Estimates for ideal, clean interfaces

According to ML-predicted r2SCAN+rVV10, F-43m NiMnSb(110) on R-3m Ba2NF(10-14) (remark: this method failed a lab check: work of separation) has an ideal work of separation (W_sep) of 1.32 J m-2. According to ML-predicted r2SCAN+rVV10, a PdCoO2 (01-15) (R-3m)/Zr5Al3C (0001) (P63/mcm) junction has an ideal work of separation (W_sep) of 4.32 J m-2. According to ML-predicted r2SCAN+rVV10, an Ag2GeS3 (100) (Cmc21)/GaAs (110) (F-43m) junction has an ideal work of separation (W_sep) of 0.35 J m-2. At the ML-predicted r2SCAN+rVV10 level, a Ni2In3 (10-10) (P-3m1)/Sr2Ru3O10 (100) (C2/m) junction shows an ideal work of separation (W_sep) of 1.91 J m-2. At the ML-predicted r2SCAN+rVV10 level, a LaSe (100) (Fm-3m)/Th (111) (Fm-3m) junction shows an ideal work of separation (W_sep) of 1.32 J m-2. According to ML-predicted r2SCAN+rVV10, a Nb2GaC (10-10) (P63/mmc)/K2PtCl6 (110) (Fm-3m) junction (remark: this method failed a lab check: work of separation) has an ideal work of separation (W_sep) of 1.5 J m-2. According to ML-predicted r2SCAN+rVV10, a Ti (0001) (P63/mmc)/CaSnO3 (001) (Pnma) junction (remark: this method failed a lab check: work of separation) has an ideal work of separation (W_sep) of 5.07 J m-2. At the ML-predicted r2SCAN+rVV10 level, an YCu5 (0001) (P6/mmm)/FeNi (001) (P4/mmm) junction shows an ideal work of separation (W_sep) of 3.26 J m-2.